Calculated results with some random noise added

crystal	symmetry	system	functional	remark	result
wurtzite GaN	P63mc	P on N's site next to interstitial Be	approximate DFT-HSE06	the host may rearrange around P_N–Be_i(0)	binding energy (positive if they attract) (P_N(0) + Be_i(+2) + 2 e⁻ → P_N–Be_i(0)) 0.47 eV
m-hafnium oxide	-	Sn-Mg pair (Sn_Hf–Mg_Hf)	approximate DFT-HSE06	-	binding energy (positive if they attract) (Mg_Hf(-2) + Sn_Hf(-2) → Mg_Hf–Sn_Hf(-4)) -0.29 eV
cubic Y2O3	Ia-3	Zr on Y's site next to Zr on Y's site	approximate DFT-HSE06	-	binding energy (positive if they attract) (between neutral defects) 0.37 eV
h-boron nitride	P6₃/mmc	O-Al pair (O_N–Al_B)	approximate DFT-HSE06	some electrons of Al_B(-2) may be the host's own	binding energy (positive if they attract) (Fermi level at the conduction band's bottom) 3.22 eV
bixbyite indium oxide	Ia3̄	Zn-Mg pair (Zn_In–Mg_In)	approximate DFT-HSE06	-	binding energy (positive if they attract) (Fermi level at the conduction band's bottom) -0.37 eV
monoclinic zirconia	-	Ta-Ga pair (Ta_Zr–Ga_Zr)	approximate DFT-HSE06	-	binding energy (positive if they attract) (between neutral defects) 4.24 eV
ordered Hf₀.₅Zr₀.₅O₂	Pc	Sc-Sc pair (Sc_Hf–Sc_Hf), alloy in an ordered configuration	approximate DFT-HSE06	-	binding energy (positive if they attract) (Sc_Hf(0) + Sc_Hf(0) → Sc_Hf–Sc_Hf(0)) 1.12 eV
IGZO (InGaZnO₄)	P2/m	Zn-Li pair (Zn_Ga–Li_Zn), alloy in an ordered configuration	approximate DFT-HSE06	-	binding energy (positive if they attract) (Li_Zn(-1) + Zn_Ga(-1) → Li_Zn–Zn_Ga(-2)) -0.64 eV